Machine-learning estimates, not calculations

[surrogate HSE06] HfZrO4 (Pc), Sc on Zr's site next to Ta on Zr's site, an ordered alloy (remark: shallow levels aren't counted): +1/0 level, VBM-referenced = 0.57 eV
[ML-estimated HSE06] 3C-SiC (F-43m), nearest-neighbour configuration of the Sb_C substitutional defect and one Si atom in place of a host C atom (remark: shallow levels aren't counted): E(+2/+1) − E_VBM = 0.31 eV
[ML-predicted HSE06] wurtzite GaN (P63mc), Y occupying one Ga site with a vacancy left by a missing N atom as its nearest neighbour: reaction energy gain for Y_Ga(0) + v_N(0) → Y_Ga–v_N(0) = 0.85 eV
[ML-estimated HSE06] polar orthorhombic HfO2, Ta_Hf-Ti_Hf complex: pair binding energy (Ta_Hf(+1) + Ti_Hf(+2) → Ta_Hf–Ti_Hf(+3)) = -0.09 eV
[ML-estimated HSE06] β-Ga2O3, Mg_Ga substitution next to interstitial Cl: binding energy with the Fermi level at the host's own trapped hole's level = 0.57 eV
[estimated HSE06] α-quartz SiO2, Zn on Si's site next to Zn on Si's site (remark: shallow levels aren't counted): thermodynamic charge transition level (0/-1) from the valence band = 2.07 eV
[estimated HSE06] C, Hf(C) diffusing via V(C) in charge state 0, diamond-cubic: migration barrier = 9.91 eV
[ML-r2SCAN] ZrO2, Cd_int, q = +2, monoclinic: migration barrier = 2.4 eV
[surrogate r2SCAN] Si2N2O (Cmc21), interstitially diffusing S in the +1 charge state, orthorhombic: energy barrier for diffusion (excluding formation) = 0.72 eV
[ML-estimated HSE06] bixbyite In2O3, Be_In-Ge_In pair: binding energy (positive if they attract) (Be_In(-1) + Ge_In(+1) → Be_In–Ge_In(0)) = 0.44 eV
[ML-r²SCAN] ZnS (F-43m), interstitial vanadium diffusion, zinc-blende, doubly positive: migration barrier = 1.19 eV
[ML-estimated HSE06] silicon, Au on interstitial sites in charge state -1: hopping barrier for long-range diffusion = 0.66 eV
[surrogate HSE06] θ-Al2O3, single Se atom replacing O paired with the Hf_Al substitutional defect at nearest-neighbour distance: pair binding energy for a Fermi level at mid-gap = 0.02 eV
[estimated r2SCAN] AlN, interstitial C in the 0 charge state, wurtzite: diffusion barrier = 1.64 eV
[surrogate HSE06] diamond-cubic Ge, In at a Ge site beside an Al_Ge substitution: binding energy of the neutral pair = -0.12 eV
[ML-HSE06] β-Si3N4, Zr at a Si site paired with interstitial O: binding energy in the neutral charge state = 0.95 eV
[ML-predicted HSE06] CuAu-I ordered InGaAs2 (P-4m2), Te substituting for As and a single Sr atom replacing In side by side, an ordered alloy: binding energy of the neutral pair = 0.99 eV
[ML-r2SCAN] LiTaO3 (R3c), +1 state of O-site I with an adjacent O vacancy, rhombohedral: hopping barrier for long-range diffusion = 3.56 eV
[surrogate HSE06] anatase TiO2, copper atom occupying a titanium site next to substitutional niobium on the titanium sublattice: defect-pair binding energy for Cu_Ti(-2) + Nb_Ti(+1) → Cu_Ti–Nb_Ti(-1) = 0.31 eV
[ML-r2SCAN] zinc-blende InP, Y atom at an interstitial site, q = +3: migration barrier = 1.53 eV
[surrogate HSE06] hafnon (HfSiO4), C at a site normally held by Hf immediately neighbouring an extra H atom between lattice sites: equilibrium binding energy at mid-gap = 1.87 eV
[ML-predicted HSE06] B1 MgO, nearest-neighbour pair of an empty Mg lattice site and the Be-on-Mg substitution: E_B (neutral) = 0.95 eV